These calculated values have been blurred a little, so none is exact

## HfO2 (space group Pca21), Ti_Hf bound to a nearest-neighbour Hf vacancy [-4], polar orthorhombic
approximate HSE06 results
activation energy for migration (along [0 0 1]): 2.67 eV